Formula & Functional & Remark & Work of interfacial separation [J/m^2] \\
\hline
hexagonal MoP (10$\bar{1}$0)/monoclinic TaON (100) interface & ML-r2SCAN+rVV10 & this method failed a lab check & 1.06 \\